Estimated by a model fitted to DFT

[ML-HSE06] monoclinic HfO2 [P21/c], nearest-neighbor pair of an extra, interstitial sodium atom and lanthanum substituting for hafnium (remark: shallow levels aren't counted): transition level above valence band (+1/0) = 0.59 eV